# Approximate values from a learned model for real and hypothetical materials (not first-principles results)

Task: estimate the ML-r²SCAN with HSE06 band edges result for niobium on the zirconium site (NbZr) in ZrGeO$_4$ (P2/c, no. 13) (remark: further charges may be stable).
Answer: (+/0) CTL below the CBM 2.12 eV

Q: What does ML-r²SCAN give for Sc$_2$AgCo$_3$ intermetallic (R$\bar{3}$m, no. 166)?
A: The universal anisotropy factor A$_U$ is 0.53.

Task: estimate the ML-r²SCAN result for ZrAu (Pnma).
Answer: wavelength of the dip in R(λ) 436 nm

Q: What does ML-r²SCAN give for K$_4$Na$_6$Se$_5$O$_{20}$ (R3m, no. 160)?
A: The electronic dipole polarizability is 39.5 Å³ per formula unit.

Task: estimate the ML-r²SCAN result for Nb$_2$Rh$_5$V$_5$ intermetallic (C2/m, no. 12).
Answer: Im ε$_{inter}$ at ħω = 1 eV 59

Task: estimate the ML-r²SCAN result for Ca$_3$Sc$_4$Ga$_8$Ir$_2$Au$_3$ (Immm, no. 71).
Answer: luminous transmittance of a 10 nm thick film 24.7 %

Q: What does ML-r²SCAN give for Ca$_3$Y$_2$Te$_3$Se$_2$ (R3m, no. 160)?
A: The DOS at E$_F$ is 0.276 per eV per atom.

Q: What does ML-r²SCAN give for PrTl3P3Pd12 (P-3)?
A: The Im ε$_{inter}$ at ħω = 0.75 eV is 44.9.

Q: What does ML-r²SCAN give for nickel rhodium silicide (Ni$_3$RhSi$_8$) (P2/m, no. 10)?
A: The Im ε$_{inter}$ at ħω = 0.5 eV is 32.3.

Q: What does ML-r²SCAN give for Ba5AgSi2 (I4/mcm)?
A: The 700–1350 nm absorption cross section per volume of a sphere in water in the small-particle limit is 8.26 μm²/μm³.

Q: What does ML-r²SCAN give for yttrium holmium magnesium oxide (Y$_2$Ho$_2$MgO$_7$) (Pc, no. 7) (remark: 4f levels left out)?
A: The non-SOC r2SCAN band gap is 4.61 eV.

Q: What does ML-r²SCAN give for cadmium aluminum oxide (Cd$_3$Al$_4$O$_9$) (R3, no. 146)?
A: The maximum squared thickness-shear coupling factor is 6.3 %.